Machine-learning estimates, not calculations

ML-estimated r2SCAN+rVV10 gives Pm-3m FeRh(110) on Pm-3m CsPbBr3(100) (remark: this method failed a lab check: work of separation) a work of separation per unit area of 1.2 J/m².
ML-estimated r2SCAN+rVV10 gives a film of V (111) on cubic ZrO2 (110) (remark: this method failed a lab check: work of separation) a work of separation per unit area of 3 J/m².
ML-estimated r2SCAN+rVV10 predicts that a film of WS2 (0001) on SrAgP (0001) has a work of separation per unit area of 0.8 J/m².
ML-estimated r2SCAN+rVV10 predicts that a film of Au (111) on CoGe2 (201) has a work of separation per unit area of 2 J/m².
ML-estimated r2SCAN+rVV10 gives a film of Co2Si (100) on Mg2V2O7 (001) (remark: this method failed a lab check: work of separation) a work of separation per unit area of 1.8 J/m².
ML-estimated r2SCAN+rVV10 gives a film of ZnGa2O4 (100) on NdS2 (010) a work of separation per unit area of 1.8 J/m².
ML-estimated r2SCAN+rVV10 predicts that a film of KLaTe2 (10-14) on SiO2 (100) (P41212) has a work of separation per unit area of 1.6 J/m².
ML-estimated r2SCAN+rVV10 predicts that Al3Sc (111) bonded to CrB-type YSi (111) (remark: this method has passed no lab check, and failed one on pairs that react) has an interface separation energy of 2 J/m².